Rough figures, taken from calculations and perturbed at random

wurtzite AlN, H atom at an interstitial site beside Y replacing an Al atom | approximate HSE06 | neutral complex dissociation energy: 0.14 eV